At the ML-r2SCAN meta-GGA level, BaRaTa2Sb2O12 in P-1 (at 300 K) shows an isotope-pure lattice thermal conductivity (LTC) of 2.44 W m-1 K-1.

According to ML-r2SCAN meta-GGA, ordered Sb0.5P1.5Pt in C2/c (at 300 K) has an isotope-pure lattice thermal conductivity (LTC) of 28.7 W m-1 K-1.